Predictions of a model fitted to DFT for possibly hypothetical materials.

When triclinic AgH2As3O9 (P-1) is calculated with ML-r2SCAN meta-GGA, the shear modulus of elasticity is 20.9 GPa.